The following values are all machine-learning estimates of the named functional's results, rather than calculations or measurements. Some random noise has been added.

As for Ru at an interstitial site located at the Ge(001)/Ni2Ge boundary (remark: an idealized interface), the segregation energy (energy change on moving the dopant from inside the semiconductor to its most stable interface site) with ML-predicted r2SCAN comes out at -3.2 eV.
For an interface between RhSi (FeSi type) and Si(001) containing the Ge_Si substitutional defect (remark: an idealized interface), the ML-predicted r2SCAN best-site segregation energy (interface minus semiconductor interior) is -0.03 eV.
Entry for an extra Zr atom between lattice sites in the interfacial region of La/Si(111) (remark: an idealized interface): ML-predicted r2SCAN interfacial segregation energy = -2.3 eV.
Our ML-predicted r2SCAN estimate of the interface segregation energy (referenced to the dopant inside the semiconductor, negative if the best interface site attracts it) for the C-on-Si substitution located at the Si(110)/Ta5B6 boundary (remark: an idealized interface) is about -0.7 eV.
Method: ML-predicted r2SCAN; property: interfacial segregation energy (energy at the preferred interface site, taking the semiconductor interior as zero); structure: the Mo3Ge (A15)/Ge(001) heterointerface hosting substitutional Sn on the Ge site (remark: an idealized interface); value: -0.7 eV.
Next is a single S atom replacing Si at the Si(110) face beneath a layer of Ta3Sn (relaxed from COD 4123983) (remark: an idealized interface), where ML-predicted r2SCAN puts the interface segregation energy (lowest-energy interface site minus semiconductor bulk site) at about -2.6 eV.
For interstitial B at an interface site in the LaGe/Si(001) stack (remark: an idealized interface), we find the ML-predicted r2SCAN segregation energy (energy change on moving the dopant from inside the semiconductor to its most stable interface site) to be -3.1 eV.
With the ML-predicted r2SCAN functional, the interface segregation energy (referenced to the dopant inside the semiconductor, negative if the best interface site attracts it) for a single vanadium interstitial at the HfN/Si(110) interface (remark: an idealized interface) works out to -2.41 eV.
In this work, the segregation energy (minimum dopant energy over interface sites minus its energy within the semiconductor) for an interface between ZrGe and Si(111) containing the Te_Si substitutional defect (remark: an idealized interface) at the ML-predicted r2SCAN level is -2.00 eV.
